Task: estimate the ML-r2SCAN result for SrIr2GaGe in I4mm.
Answer: R at the reflectance dip 40.0 %

Q: What does ML-r2SCAN give for barium lanthanum rhodium silicide (BaLaRhSi3) in Fmmm?
A: The R at the reflectance dip is 37.2 %.

Q: What does ML-r2SCAN give for calcium indium silicide (Ca2InSi2) in Cmmm?
A: The R at the reflectance dip is 41.3 %.

Q: What does ML-r2SCAN+rVV10 give for BiYAsS in R3m?
A: The R at the reflectance dip is 31.0 %.

Task: estimate the ML-r2SCAN result for YZnRu in Cmc21.
Answer: R at the reflectance dip 53.7 %

Q: What does ML-r2SCAN give for potassium lithium silicide (K4Li7Si2) in R-3m?
A: The R at the reflectance dip is 27.6 %.

Q: What does ML-r2SCAN give for the Nb-Ru compound Nb3Ru in Immm?
A: The R at the reflectance dip is 59.3 %.

Task: estimate the ML-r2SCAN result for TaSGeC in P6_3mc.
Answer: R at the reflectance dip 33.0 %

Q: What does ML-r2SCAN give for the Na-Ca-Nb compound Na2Ca6Nb in Fm-3m?
A: The R at the reflectance dip is 52.0 %.

Task: estimate the ML-r2SCAN result for YAlInGe3Pt17 in P4/m.
Answer: R at the reflectance dip 56.5 %

Task: estimate the ML-r2SCAN result for BaPtZn in P-4m2.
Answer: R at the reflectance dip 39.0 %

Q: What does ML-r2SCAN give for Cu3CoS4 in P-43m?
A: The R at the reflectance dip is 23.6 %.

Task: estimate the ML-r2SCAN result for the Lu-Ti-Co-Ir compound Lu2Ti6CoIr3 in P2/m.
Answer: R at the reflectance dip 47.5 %

Task: estimate the ML-r2SCAN result for Ba2LaMg in P4/mmm.
Answer: R at the reflectance dip 49.4 %

Q: What does ML-r2SCAN give for the La-Fe-Pt compound La4FePt3 in Pmmm?
A: The R at the reflectance dip is 44.0 %.

Q: What does ML-r2SCAN give for chromium iridium oxide (Cr3Ir3O11) in Pn-3?
A: The R at the reflectance dip is 13.9 %.

Q: What does ML-r2SCAN give for P2FeSi in Fm-3m?
A: The R at the reflectance dip is 43.2 %.

Q: What does ML-r2SCAN give for yttrium scandium zirconium nitride (YSc3Zr2N6) in C2/m?
A: The R at the reflectance dip is 2.7 %.

Task: estimate the ML-r2SCAN result for La2Pd3AlSn4 in P-4m2.
Answer: R at the reflectance dip 46.0 %

Q: What does ML-r2SCAN give for Zr8C4ON3 in R-3m?
A: The R at the reflectance dip is 17.1 %.

Task: estimate the ML-r2SCAN result for barium germanide (Ba3Ge) in Pm-3m.
Answer: R at the reflectance dip 42.8 %

Q: What does ML-r2SCAN give for the Mg-Zr-Ir compound MgZr3Ir4 in R-3m?
A: The R at the reflectance dip is 39.5 %.

Q: What does ML-r2SCAN give for the Cu-In compound CuIn5 in P2_1/m?
A: The R at the reflectance dip is 80.9 %.

Q: What does ML-r2SCAN give for Zr2TiAuN in P4/mmm?
A: The R at the reflectance dip is 48.7 %.

Task: estimate the ML-r2SCAN result for Ca4Pr6Mg3Ti8Be6 in Pmma.
Answer: R at the reflectance dip 51.4 %

Q: What does ML-r2SCAN give for the Y-Hf-Pt-Zn compound YHfPtZn in P4mm?
A: The R at the reflectance dip is 38.3 %.

Task: estimate the ML-r2SCAN result for BaY4Zn4 in P42/nmc.
Answer: R at the reflectance dip 48.6 %

Task: estimate the ML-r2SCAN result for YCr2Ga5Si2W in Pm.
Answer: R at the reflectance dip 50.3 %

Q: What does ML-r2SCAN give for MgTiCu4Zn2 in P4/mmm?
A: The R at the reflectance dip is 45.8 %.

Q: What does ML-r2SCAN+rVV10 give for the Y-Co-Zn compound Y2CoZn in R3m?
A: The R at the reflectance dip is 47.5 %.

Q: What does ML-r2SCAN give for Si2Sb9Mo18W6 in P-1?
A: The R at the reflectance dip is 52.1 %.

Task: estimate the ML-r2SCAN result for the Mn-Fe-In compound MnFeIn2 in I4/mmm.
Answer: R at the reflectance dip 52.4 %